* Os2Si2TeSe [P21], neutral Os vacancy, Os-rich: ML-r2SCAN+rVV10 defect formation energy 2.58 eV
* Ba$_4$Hf$_3$O$_{10}$ [No. 139]: ML-r²SCAN (remark: without LO-TO splitting) highest Γ-point phonon frequency 712 cm-1
* junction between AlAs$_{1-x}$P$_x$ (x = 0.625) and Al$_{0.6875}$Ga$_{0.3125}$As$_{0.75}$Sb$_{0.25}$, coherently strained to (001)-oriented In$_{0.25}$Al$_{0.75}$As: ML-HSE06 + SOC (remark: this method failed a lab check) CBM of the second layer relative to the first layer 0.58 eV
* Lu$_2$CuGeO$_6$ [No. 14]: ML-HSE06 (remark: without LO-TO splitting) highest Γ-point phonon frequency 697 cm-1
* glassy GaSbSe (atomic ratio Ga:Sb:Se = 7:14:79): an ML model of a learned potential dens. 4.67 g/cm³
* Cl2SeS2 [P21/c], Se on Cl's site: ML-HSE06 (remark: further charges may be stable) (+/0) donor level above the valence band 0.73 eV
* NaRhSi(1 1 1) surface [No. 129]: ML-r²SCAN E$_{surf}$ 0.85 J m⁻²
* TlY$_7$N$_7$ [No. 123]: ML-r²SCAN plasma energy ħω_p 2.75 eV